Neural-network predictions for possibly hypothetical materials (not calculations).

compound; space group; method; electron mass (in the ab plane) [m_e]
hexagonal KMgPO₄ (potassium magnesium phosphate); #173; ML-r²SCAN; 0.54